# Learned estimates of DFT results (not simulated directly)

Q: What does ML-DFT (r2SCAN) give for Ba3Cu2Al7 (R-3m)?
A: The mean interband ε2 from 800 to 2500 nm is 38.

Q: What does ML-DFT (r2SCAN) give for MnNiCu2 (#139)?
A: The colour CIELAB (L*) is 80.

Task: estimate the ML-r2SCAN+rVV10 with HSE06 band edges result for Pnma GeSe(100) on I222 Ag2BaSnS4(001).
Answer: conduction offset (film less substrate) 0.2 eV

Task: estimate the ML-DFT (r2SCAN) result for Hf18Zn3Ga2Cu4 (#160).
Answer: formation energy with spin-orbit coupling -0.2 eV/atom

Task: estimate the ML-DFT (r2SCAN) result for Y2Mo2O9 (#60).
Answer: Young's modulus 88 GPa

Task: estimate the ML-DFT (r2SCAN) result for LiAl13Zn3Ga9Cu2 (#5).
Answer: elastic constant (C12) 55 GPa

Q: What does ML-r2SCAN+U and HSE06 give for K4UO5 (#2)?
A: The ionic permittivity is 6.

Task: estimate the ML-DFT (r2SCAN) result for Ag3PoS3Br (#160).
Answer: r2SCAN gap without the coupling 1.3 eV

Q: What does ML-DFT (r2SCAN) give for NdFe4B (#191)?
A: The interband ε2 (0.5 eV) is 60.

Task: estimate the ML-r2SCAN+rVV10 and r2SCAN result for Sm3Bi2P2S3O5 (#1).
Answer: total infrared intensity 11143 km/mol

Task: estimate the ML-DFT (r2SCAN) result for HfTaTmAs (#122).
Answer: longitudinal sound speed 4.1 km/s

Task: estimate the ML-DFT (r2SCAN) result for Y3Co24As4Pt9 (Immm).
Answer: highest plasma frequency 3.3 eV

Task: estimate the ML-r2SCAN+rVV10 result for amorphous Ga42Zn34In24 oxide (remark: a learned potential made the glass).
Answer: mean coordination of the cations 4.7

Task: estimate the ML-DFT (r2SCAN) result for Hf2ZrTa3Si4 (#127).
Answer: vibrational free energy (100 K) 39 meV/atom

Q: What does ML-r2SCAN+rVV10 shifted to the HSE06 gap give for C18H32Cl2N2O4 (P-1)?
A: The birefringence at 589 nm is 0.20.

Q: What does ML-DFT (r2SCAN) give for Cs2Mg2U6Pt4Se2S17 (#146)?
A: The predicted band gap with spin-orbit coupling is 0.2 eV.

Q: What does ML-DFT (r2SCAN) give for SrIr21Pt12Rh6 (P1)?
A: The highest plasma frequency is 4.5 eV.

Q: What does ML-DFT (r2SCAN) give for AuCd2Zn (#225)?
A: The interband ε2 (1.5 eV) is 33.

Q: What does ML-DFT (r2SCAN) give for Zr3Ni8In (#8)?
A: The elastic constant (C66) is 74 GPa.

Q: What does ML-DFT (r2SCAN) give for ScIr2Zn6 (#71)?
A: The absorption of a small sphere in water (700 to 1350 nm) is 4.9 μm²/μm³.

Task: estimate the ML-DFT (r2SCAN) result for Nb2Mo4O17 (P-1).
Answer: Curie Weiss temperature -36 K

Q: What does ML-DFT (r2SCAN) give for Sr2Cd3PdAu (P21/m)?
A: The mean interband ε2 from 800 to 2500 nm is 38.

Task: estimate the ML-DFT (r2SCAN) result for Ba4Pt3Ge (#187).
Answer: interband ε2 (1 eV) 17

Task: estimate the ML-r2SCAN+rVV10 result for P63/mmc Tc(10-11) on I41/amd HfSiO4(101), fit 2.
Answer: interface dipole 1.5 eV

Q: What does ML-r2SCAN+rVV10 give for RuAl(110) on YTaO4(−111) (M′-fergusonite structure)?
A: The spacing is 1.6 Å.

Task: estimate the ML-DFT (r2SCAN) result for Ti5Cr4Rh (#123).
Answer: density 6.4 g/cm³

Task: estimate the ML-r2SCAN+rVV10 result for WMo2Te2S4 (P42/mcm).
Answer: reflectance (633 nm) 40 %

Task: estimate the ML-DFT (r2SCAN) result for BaMg6CdO8 (#221).
Answer: predicted least direct gap 3.0 eV

Task: estimate the ML-DFT (r2SCAN) result for HfSeO3 (#11).
Answer: electronic polarisability 9 Å³ per formula unit

Task: estimate the ML-hybrid DFT (HSE06) result for AlReO4 (#13).
Answer: predicted least direct gap 1.2 eV

Q: What does ML-r2SCAN+rVV10 give for Ag3TeS3Cl (#160)?
A: The predicted least direct gap with spin-orbit coupling is 1.6 eV.

Task: estimate the ML-DFT (r2SCAN) result for Pt12Mg3Si (P4/mmm).
Answer: permittivity at 633 nm (ε2) 32